At the ML-DFT-r2SCAN level, rhombohedral Cr2MnP [R3m] shows a Fermi-surface rms average of v_F of 2.16 ×10⁵ m/s.

At the ML-DFT-r2SCAN level, tetragonal Pd9Ti2Tm [P4/mmm] shows a Fermi-surface rms average of v_F of 5.44 ×10⁵ m/s.